Q: What does ML-r²SCAN+rVV10 give for LiSnSe [C2/c]?
A: The elastic constant C66 is 15 GPa.

Q: What does ML-r²SCAN+rVV10 shifted to the HSE06 gap give for Mg₄RbP₃ [R-3m]?
A: The refractive index at 589 nm (E ⊥ c) is 2.8.

Q: What does ML-DFT-r2SCAN give for CuSO₃ [P1]?
A: The longitudinal sound velocity vL is 4.1 km/s.

Task: estimate the ML-r²SCAN+U+rVV10 result for MnCs₂Cl₅ [P4/mmm].
Answer: VB1–VB2 splitting in the spin channel of the VBM 0.52 eV

Task: estimate the ML-DFT-HSE06 result for C6H6CaN8O4 [C2/c].
Answer: estimated smallest direct gap 5.4 eV

Q: What does ML-DFT-r2SCAN give for PdAlSn [P4/nmm]?
A: The average interband ε₂ between 800 and 2500 nm is 23.

Task: estimate the ML-DFT-r2SCAN result for Ce₂CN₄ [I4/mmm].
Answer: gap to the next-higher conduction band 0.0 eV

Q: What does ML-DFT-r2SCAN give for AgCu₂Ba₂ [Immm]?
A: The R at the reflectance dip is 42 %.